Estimates, from a fitted model

For each compound: ML-estimated band gap [electron volts]; ML-estimated modulus of rigidity [GPa]; ML-estimated formation enthalpy [eV/atom]; ML-estimated volume per atom [Å³]
Sr0.5Ca0.5Fe3P3O13 = 2.5 55 -2.39 11.98
Sn₀.₉Y₀.₁O₂ = 4.1 90 -2.14 12.00
Al6S7 = 2.5 33.9 -1.15 18.62
Cd₁.₇₅Zn₀.₂₅BiVO₆ = 2.7 31.1 -1.76 13.99
SrInO₂I = 3.2 26.9 -2.18 21.0
Ba₂YInS₅ = 3.0 25.9 -1.99 26.6
CsZn₀.₁W₁.₉O₆ = 3.3 39.9 -2.27 15.65
RbPbBr₁.₇₄Cl₁.₂₆ = 2.8 7.9 -1.50 34.0
NiMg(PSe3)2 = 1.5 18.9 -0.50 22.7
Ba₀.₂Sn₀.₈S = 1.6 20.4 -0.88 26.0
Cu₁.₂Ag₀.₈ZnSnS₄ = 1.5 25.0 -0.55 21.1
La₀.₀₈Nd₁.₉₂O₃ (#164) = 4.8 49.3 -3.75 15.84
Sm2Tm2Te3S3 = 1.2 28.2 -1.98 27.4
P₂Te₃ (#166) = 0.78 19.5 0.03 26.6
Cs3B6ClO10 = 6.8 28.1 -2.62 15.07
Co₀.₉₆In₀.₀₄SeO₅H₂ = 3.5 23.8 -1.06 10.69
CdF₀.₀₄O₀.₉₆ = 2.6 45.5 -1.35 13.09
K₂CsLaCl₆ (#225) = 6.5 7.6 -2.43 35.7
RbGe₀.₆Pb₀.₄F₃ = 4.2 11.9 -2.58 19.24
Ca₂InSbSe₅ = 1.8 20.3 -1.21 26.6
Ga₇Sb₃As₄ = 0.78 40.4 -0.31 25.0
Sr₂Sb₂Te₃O₂ = 1.1 19.8 -1.48 27.0
CaLi₂Nb₂O₇ = 3.6 66 -2.92 11.36
Na₀.₆₅Bi₀.₄₅I₀.₄F₁.₆ = 3.1 15.0 -2.26 19.16
Cs₁.₉₇Tl₀.₀₃KBiCl₆ = 3.3 8.6 -1.79 34.6
TbSc₂ZnAgTe₆ = 0.67 22.5 -1.13 28.6
Na₀.₀₂SeSn₀.₉₈ = 0.9 18.7 -0.45 26.9
GeCu₇Se₅F = 1.3 22.0 -0.37 17.92
RhBr₅SeO₂ = 1.5 7.2 -0.48 26.6
MgPt₂Se₃ = 1.0 28.1 -0.67 20.2
Hf0.21Ti0.79Se2 = 0.10 23.5 -1.25 22.2
Pnma Al1.98Ga0.02GeO5 = 7.1 87 -2.91 10.86